Estimates for ideal, clean interfaces

We ran ML-estimated r2SCAN+rVV10 on orthorhombic iron diselenide (101) grown on hexagonal InGaO3(11-20) and found that its work of separation is 0.9 J/m².

We ran ML-estimated r2SCAN+rVV10 on Pnma TiSi(001) on P63/mmc SrCuAs(0001) (remark: this method failed a lab check: work of separation) and found that its work of separation is 0.9 J/m².

When cubic PrHg(100) grown on orthorhombic chrome carbide (100) is calculated with ML-estimated r2SCAN+rVV10, the work of separation is 3.5 J/m².

When tetragonal zirconium germanate (112) grown on indium monoselenide (0001) [P-6m2] is calculated with ML-estimated r2SCAN+rVV10, the work of separation is 0.3 J/m².

When trigonal tantalum hemicarbide (0001) grown on cubic ZrRu(110) is calculated with ML-estimated r2SCAN+rVV10, the work of separation is 5.1 J/m².

When cubic TiIr3(100) grown on orthorhombic zirconium monosilicide (010) is calculated with ML-estimated r2SCAN+rVV10, the work of separation is 6.5 J/m².

We ran ML-estimated r2SCAN+rVV10 on tetragonal La2Pd2O5(110) grown on rhombohedral Sr3P2O8(0001) and found that its work of separation is 1.1 J/m².

When rhombohedral nickel(II) sulfide (11-20) grown on cubic calcium fluoride (110) is calculated with ML-estimated r2SCAN+rVV10 (remark: this method failed a lab check: work of separation), the work of separation is 0.4 J/m².

We ran ML-estimated r2SCAN+rVV10 on P-3m1 AgScSe2(10-14) on P4/nmm CaHBr(001) and found that its work of separation is 0.4 J/m².

When cubic rubidium fluoride (100) grown on cubic cadmium selenide (100) is calculated with ML-estimated r2SCAN+rVV10, the work of separation is 0.4 J/m².

We ran ML-estimated r2SCAN+rVV10 on P4/nmm CuMnAs(100) on Fm-3m LuS(100) and found that its work of separation is 1.6 J/m².

We ran ML-estimated r2SCAN+rVV10 on cubic HfW2(100) grown on cubic Mo3Ge(100) and found that its work of separation is 5.3 J/m².

When tetragonal titanium trialuminide (112) grown on tetragonal lanthanum copper oxysulfide (101) is calculated with ML-estimated r2SCAN+rVV10 (remark: this method failed a lab check: work of separation), the work of separation is 1.4 J/m².

We ran ML-estimated r2SCAN+rVV10 on orthorhombic Pd3Te2(010) grown on orthorhombic V6Si5(011) and found that its work of separation is 3 J/m².

When R-3c ZnCO3(10-14) on I41/amd ZrSiO4(110) is calculated with ML-estimated r2SCAN+rVV10, the work of separation is 0.6 J/m².

When hexagonal Pt2Si3(0001) grown on trigonal silicon ditelluride (0001) is calculated with ML-estimated r2SCAN+rVV10, the work of separation is 1.8 J/m².

When Fd-3m YPt2(100) on I41md NbAs(001) is calculated with ML-estimated r2SCAN+rVV10, the work of separation is 3.5 J/m².

We ran ML-estimated r2SCAN+rVV10 on Fm-3m InTe(110) on P63/mmc Ti2InN(0001) and found that its work of separation is 2.7 J/m².

We ran ML-estimated r2SCAN+rVV10 on tetragonal iridium oxide (100) grown on tetragonal indium(110) and found that its work of separation is 2.5 J/m².

We ran ML-estimated r2SCAN+rVV10 on RuAl(110) on N-ended Ta2N(0001) (ε-Fe2N structure) (remark: this method has passed no lab check, and failed one on pairs that react) and found that its work of separation is 2.9 J/m².

When cubic lanthanum dihydride (111) grown on orthorhombic BaCu2Se2(101) is calculated with ML-estimated r2SCAN+rVV10 (remark: this method failed a lab check: work of separation), the work of separation is 1.4 J/m².

We ran ML-estimated r2SCAN+rVV10 on iridium(001)/niobium carbide (110) (remark: this method has passed no lab check, and failed one on pairs that react) and found that its work of separation is 5.4 J/m².

We ran ML-estimated r2SCAN+rVV10 on Pm-3m LaZn(100) on Fm-3m ScN(100) (remark: this method failed a lab check: work of separation) and found that its work of separation is 1.4 J/m².

When hexagonal PtSb(10-10) grown on trigonal Ni2In3(10-10) is calculated with ML-estimated r2SCAN+rVV10, the work of separation is 1.8 J/m².

We ran ML-estimated r2SCAN+rVV10 on cubic PrCd(111) grown on cubic potassium bromide (100) (remark: this method failed a lab check: work of separation) and found that its work of separation is 0.4 J/m².

We ran ML-estimated r2SCAN+rVV10 on tetragonal Zr2Ni(101) grown on orthorhombic iridium monosilicide (101) and found that its work of separation is 4.2 J/m².

When tungsten(111) [Im-3m] grown on cubic TmIn3(111) is calculated with ML-estimated r2SCAN+rVV10, the work of separation is 3 J/m².

When P63/mmc Ti(0001) on Cc Cu2SnS3(010) is calculated with ML-estimated r2SCAN+rVV10 (remark: this method failed a lab check: work of separation), the work of separation is 3.5 J/m².

When orthorhombic Ta5B6(010) grown on tetragonal bismuth oxybromide (001) is calculated with ML-estimated r2SCAN+rVV10 (remark: this method failed a lab check: work of separation), the work of separation is 0.3 J/m².

We ran ML-estimated r2SCAN+rVV10 on cubic aluminum(110) grown on monoclinic lanthanum oxyorthosilicate (100) (remark: this method failed a lab check: work of separation) and found that its work of separation is 1 J/m².

We ran ML-estimated r2SCAN+rVV10 on cubic silver(110) grown on tantalum nitride (11-20) [P-62m] and found that its work of separation is 1.4 J/m².

When rhombohedral bismuth(0001) grown on hexagonal ruthenium(10-10) is calculated with ML-estimated r2SCAN+rVV10, the work of separation is 2.2 J/m².